Estimates, from a fitted model

ML-estimated H_V [gigapascals]
Er2Hf2O7 is 13.0
CeHf is 1.09
RbNbP2S7 is 1.78
B3Au5O12 (Ia-3d) is 7.8
CaTeF8 is 1.58
W2Si is 14.7
Ir0.93Pt0.03Ag0.007Cu0.003Te1.98S0.04Bi0.01 is 2.37
Ta2P0.3As0.7B is 13.7
Al6As is 3.43
Ti0.45W0.55C (Fm-3m) is 30.2
Ce0.05Sm0.95 is 0.63
Ta0.55Fe0.45 is 16.4
TmFe2Si2 is 6.9
Bi2O is 1.22
LaSiAlO5 is 9.9
MgCdGe2P4 is 8.0
W0.94Pd0.06 is 6.6
ScH1.83I0.05 is 4.92
V6.8Ni1.2Rh is 7.7
HfRu2Si is 10.6
Ti2CSe is 7.0
AlGe2 is 3.46
La0.7Ca0.3B6 (Pm-3m) is 28.5
HfCr0.22Al1.78 is 6.7